To the reader: each result here is what a machine-learned model estimates the named functional would give, not a calculation or measurement. Some random noise has been added.

With exchange and correlation described by ML-r2SCAN+rVV10, the relaxed adhesion energy (work per area to split the interface, minimized over which surface keeps the impurity) for an overlayer of Zr(0001) on Hf-ended aluminium diboride-type HfB2(0001) with 0.57 ML of Zr at the buried interface (remark: this method has passed no lab check, and failed one on pairs that react) is about 3.70 J/m².
For the Pt3Sn(111)/PbO(001) (litharge structure) stack with 6.3 atoms of S per square nanometre between the layers (remark: this method failed a lab check: a work of adhesion's change between two substrates), we find the ML-r2SCAN+rVV10 film-substrate work of separation (including relaxation, with the impurity remaining on the surface where it is more stable) to be 0.25 J/m2.
Result for the Cu(111)-on-TiSi-ended Mn5Si3-type Ti5Si3(0001) interface carrying C at 0.44 monolayer coverage (remark: not checked against measurements), ML-r2SCAN level, separation energy per unit area (after relaxation, impurity kept on the side that minimizes the energy): about 2.0 J/m2.
In the ML-r2SCAN description of a layer of Pb(001) on a substrate of TaSi2(10-11) (C40 structure) with 9.9 Cl atoms per square nanometre sandwiched between them (remark: not checked against measurements), the relaxed work of adhesion is about 0.16 J/m².
Question: For NiAl(110) on fluorite-type ThO2(111) with 6.3e14 Cl atoms per square centimetre trapped beneath the film (remark: not checked against measurements), what is the interfacial work of separation (both surfaces relaxed, impurity retained by the one that binds it more strongly) in ML-r2SCAN? Answer: about 0.04 J/m².
For CrB-type VB(101) coated with Cu(111), with Cl at a coverage of 0.58 ML at the boundary (remark: this method has passed no lab check, and failed one on pairs that react), ML-r2SCAN+rVV10 gives the interfacial work of separation (both surfaces relaxed, impurity retained by the one that binds it more strongly) as about 0.6 J/m2.
For the interfacial work of separation for the K(110)-on-Ta2C(01-11) (anti-CdI2 structure) interface carrying 12.3 atoms of B per square nanometre (remark: not checked against measurements), the ML-r2SCAN value is 1.4 J/m2.
For the CuAu(101)/C40-type TaSi2(11-21) interface with 1/2 ML of Cl (remark: this method has passed no lab check, and failed one on pairs that react), the ML-r2SCAN+rVV10 work of separation is 0.8 J/m2.
The ML-r2SCAN result for the work of separation (relaxed separated slabs minus the joined interface, per unit area, with the impurity on its preferred side) of the W(110)/ZrO2(101) (tetragonal zirconia structure) stack with 5.9e14 Cl atoms per square centimetre between the layers (remark: not checked against measurements) is 0.1 J/m².
In ML-r2SCAN+rVV10, the separation energy per unit area (after relaxation, impurity kept on the side that minimizes the energy) associated with SrO-ended SrTiO3(001) (cubic perovskite structure) covered first with F at a coverage of 0.20 ML and then with Nb(110) (remark: this method failed a lab check: a work of adhesion's change between two substrates) is 0.8 J/m².
For the Li(110)/ζ-Fe2N-type Mo2C(111) interface after the addition of 5.1 atoms/nm² of N (remark: this method has passed no lab check, and failed one on pairs that react), the ML-r2SCAN+rVV10 relaxed work of adhesion is about 3.1 J/m2.
The interfacial work of separation obtained with ML-r2SCAN+rVV10 for an overlayer of Tl(0001) on W2C(111) (ζ-Fe2N structure) with Cl at 1.29 monolayer coverage at the buried interface (remark: this method has passed no lab check, and failed one on pairs that react) is about 1.2 J/m2.
If ML-r2SCAN+rVV10 is used for RuAl(110) in contact with Sr-ended orthorhombic perovskite-type SrHfO3(101) across an interface containing 5.3 atoms of S per square nanometre (remark: this method failed a lab check: a work of adhesion's change between two substrates), the resulting work of adhesion (energy per area to part the interface into relaxed surfaces, leaving the impurity where the energy is lower) is 0.8 J/m2.
Within ML-r2SCAN, the work of separation after relaxation for Cu(111)/Sr2TiO4(001) (K2NiF4 structure) with C impurities at 4.0e14 cm⁻² between film and substrate (remark: not checked against measurements) comes to about 0.9 J/m².
[ML-r2SCAN+rVV10] The film-substrate work of separation (including relaxation, with the impurity remaining on the surface where it is more stable) for a layer of Au(111) on a substrate of baryte-type BaSO4(100) with 6.1e14 C atoms per square centimetre sandwiched between them (remark: this method failed a lab check: a work of adhesion's change between two substrates) is about 0.7 J/m².
As for an interface holding H at a dose of 9.9e14 cm^-2 between Sn(100) and β-YF3-type YF3(010) (remark: this method failed a lab check: a work of adhesion's change between two substrates), the impurity-modified work of separation with ML-r2SCAN+rVV10 comes out at 0.4 J/m².
Note on the Nb(110)/LaScO3(010) (orthorhombic perovskite structure) interface with 4.6 atoms of F per square nanometre (remark: this method failed a lab check: a work of adhesion's change between two substrates): interfacial work of separation with ML-r2SCAN+rVV10 is 2.49 J/m2.
